Throughout this document, values are a machine-learned model's estimates of what the named functional would produce, not calculations or measurements. Some random noise has been added.

Density functional theory with ML-HSE06 puts the binding energy (separated minus paired, all defects neutral) for the Mn_i defect and a single Ni interstitial side by side in ZrO2 (P21/c) at about 0.54 eV.
When Sr occupying one Si site immediately neighbouring Ba substituting for Si in 4H-SiC (remark: all defects neutral) is treated with ML-HSE06, the pair binding energy is 0.0 eV.
The predicted neutral-pair binding energy (positive when the pair is more stable than its separate neutral parts) for Sc at a site normally held by Ga paired with Cl at an interstitial site at nearest-neighbour distance in zinc-blende GaP, using ML-HSE06, is 1.3 eV.
For a pair of adjacent defects in bixbyite In2O3 comprising Mo on the In sublattice and the N-on-O substitution (remark: all defects neutral), the ML-HSE06 defect-pair binding energy is 2.4 eV.
For the binding energy (drop in energy from two distant neutral defects to one neutral pair) of one Li atom in place of a host Ti atom immediately neighbouring a single Cr interstitial in TiO2 (P42/mnm), ML-HSE06 yields about 5.64 eV.
